Zr3Al7Ga11Ir3 in Cmm2; ML-r²SCAN; cohesive energy 4.45 eV/atom
NiP3Si2 in Imm2; ML-r²SCAN; elastic constant (C11) 199 GPa
BrCa5Cr3O12 in P63, at 300 K; ML-r2SCAN+U; median free path (heat carriers) 9.8 nm
MgO4S in P21/c; ML-r²SCAN; vibrational free energy (298 K) 76 meV/atom
AgCdCoF6 in P42nm; ML-r2SCAN+U; hole mass (in the ab plane) 8.4 m_e
AuHfMo3 in I4mm; ML-r²SCAN; states at Fermi level 0.581 per eV per atom
BiNa5O5 in C2/m; ML-r2SCAN + SOC; valence spin splitting 0.00 meV
Ag3Al4Ca2Mg in P-4m2; ML-r²SCAN; rms Fermi velocity 7.64 ×10⁵ m/s